According to ML-r2SCAN, Co5Ni10Sn6Ir2Pd (Pbam, orthorhombic) has a predicted band gap Eg of 0.00 eV.
At the ML-r²SCAN+rVV10 level, two-layer P2Se3 (remark: this method failed a lab check) shows a reversible work of separation per unit interface area of 0.267 J m-2.
At the ML-r²SCAN+rVV10 level, Er6GeBr10 (P-1, triclinic) (remark: without LO-TO splitting) shows a highest Γ-point phonon frequency of 225 cm⁻¹.
At the ML-r²SCAN with hybrid band edges level, the Hf0.8Ca0.2O1.38Ba0.35/gallium nitride insulator-semiconductor interface (remark: a learned potential made the glass; this method failed a lab check) shows a CBO (Hf0.8Ca0.2O1.38Ba0.35 relative to GaN) of 1.52 eV.